Machine-learning estimates, not calculations

cubic CoAl(110) grown on cubic Fe$_4$N(100) by ML-r2SCAN+rVV10 => work of separation 4.77 J/m²
ilmenite-type CaSnO$_3$(10$\bar{1}$4) grown on tetragonal CuGaSe$_2$(110) by ML-r2SCAN+rVV10 => work of separation 1.05 J/m²
cubic HfC(100) grown on α-Co$_2$Si(100) by ML-r2SCAN+rVV10 => work of separation 4.15 J/m²
C15 PrPt$_2$(100) grown on trigonal Ta$_2$C(01$\bar{1}$1) by ML-r2SCAN+rVV10 => work of separation 3.64 J/m²
tetragonal CuAu(110) grown on scheelite ZrGeO$_4$(112) by ML-r2SCAN+rVV10 (remark: this method failed a lab check: work of separation) => work of separation 1.31 J/m²
hexagonal MoP(10$\bar{1}$0) grown on C11b TaNi$_2$(112) by ML-r2SCAN+rVV10 => work of separation 4.2 J/m²
ε-Cu$_{15}$Si$_4$(110) grown on cubic BeS(110) by ML-r2SCAN+rVV10 (remark: this method failed a lab check: work of separation) => work of separation 1.09 J/m²
tetragonal CuAl$_2$(211) grown on orthorhombic LaScO$_3$(111) by ML-r2SCAN+rVV10 (remark: this method failed a lab check: work of separation) => work of separation 1.63 J/m²
Pnma SrSnO3(010) on Fm-3m NdN(100) by ML-r2SCAN+rVV10 => work of separation 2.15 J/m²
orthorhombic Hf$_3$AlN(001) grown on α-W(110) by ML-r2SCAN+rVV10 => work of separation 4.32 J/m²
1:2 ordered perovskite Ba$_3$MgNb$_2$O$_9$(0001) grown on cubic SiGe(110) by ML-r2SCAN+rVV10 => work of separation 1.12 J/m²
face-centered cubic Ac(111) grown on orthorhombic Nb$_5$B$_6$(010) by ML-r2SCAN+rVV10 => work of separation 2.89 J/m²
hexagonal LaZn$_5$(0001) grown on tetragonal HgCdTe$_2$(001) [zincblende (100)] by ML-r2SCAN+rVV10 (remark: this method failed a lab check: work of separation) => work of separation 1.12 J/m²
P21/c TaON(100) on P-3m1 CaZn2P2(0001) by ML-r2SCAN+rVV10 => work of separation 0.64 J/m²
C11b TaNi$_2$(112) grown on CaF2-type NiSi$_2$(111) by ML-r2SCAN+rVV10 => work of separation 4.39 J/m²
orthorhombic CuSe$_2$(001) grown on cubic AuZn(111) by ML-r2SCAN+rVV10 => work of separation 1.51 J/m²
tetragonal Mo$_2$N(100) grown on tetragonal Co$_2$B(101) by ML-r2SCAN+rVV10 => work of separation 3.91 J/m²
hexagonal PtSb(10$\bar{1}$1) grown on TiSi$_2$(001) (Fddd) by ML-r2SCAN+rVV10 => work of separation 3.14 J/m²
I41md TaAs(001) on P63mc ZnO(11-20) by ML-r2SCAN+rVV10 (remark: this method failed a lab check: work of separation) => work of separation 2.83 J/m²
Sr(001)/MoSi$_2$(110) by ML-r2SCAN+rVV10 (remark: this method has passed no lab check, and failed one on pairs that react) => work of separation 1.5 J/m²
hexagonal Tc(10$\bar{1}$0) grown on tetragonal AlInP$_2$(112) [zincblende (110)] by ML-r2SCAN+rVV10 (remark: this method failed a lab check: work of separation) => work of separation 2.61 J/m²
Ca(001)/Ti$_2$N(111) by ML-r2SCAN+rVV10 (remark: this method has passed no lab check, and failed one on pairs that react) => work of separation 1.58 J/m²
Fm-3m Cu(111) on P-6m2 GaSe(0001) by ML-r2SCAN+rVV10 (remark: this method failed a lab check: work of separation) => work of separation 0.61 J/m²
P6/mmm SrAg5(10-10) on I41/amd Sn(101) by ML-r2SCAN+rVV10 => work of separation 1.5 J/m²
R3m NiS(02-21) on Pnma LaInO3(100) by ML-r2SCAN+rVV10 (remark: this method failed a lab check: work of separation) => work of separation 1.05 J/m²
rhombohedral KYS$_2$(10$\bar{1}$1) grown on orthorhombic SrCaSi(001) by ML-r2SCAN+rVV10 => work of separation 0.69 J/m²
Fm-3m TbAs(100) on Fddd InOF(101) by ML-r2SCAN+rVV10 (remark: this method failed a lab check: work of separation) => work of separation 1.45 J/m²
CsCl-type TiTc(100) grown on tetragonal CuGaSe$_2$(110) by ML-r2SCAN+rVV10 (remark: this method failed a lab check: work of separation) => work of separation 2.82 J/m²
P4/mmm CoPt(001) on Pa-3 MgTe2(100) by ML-r2SCAN+rVV10 (remark: this method failed a lab check: work of separation) => work of separation 2.18 J/m²
Cmcm LaRh(010) on P-4m2 InGaSb2(001) [zincblende (100)] by ML-r2SCAN+rVV10 (remark: this method failed a lab check: work of separation) => work of separation 1.62 J/m²
Al$_3$Sc(111)/TaB(111) by ML-r2SCAN+rVV10 (remark: this method has passed no lab check, and failed one on pairs that react) => work of separation 3.29 J/m²
hexagonal NdGa$_2$(10$\bar{1}$2) grown on tetragonal Ni$_3$P(110) by ML-r2SCAN+rVV10 => work of separation 2.58 J/m²